ML-r2SCAN meta-GGA predicts that Fe7CoMgSn (R3m, #160) has a predicted electronic band gap of 0.00 eV. ML-r2SCAN meta-GGA predicts that NaCe2AgSe4 (P1, #1) (300 K) has a lattice thermal conductivity κ_pure of isotopically pure material of 0.95 W/mK. ML-HSE06 hybrid DFT gives RbMgRhF6 (P312, #149) a predicted electronic band gap of 4.81 eV. ML-r2SCAN meta-GGA gives Cs2BaY3P6Pd6 (P-3m1, #164) a shear elastic modulus of 30.9 GPa.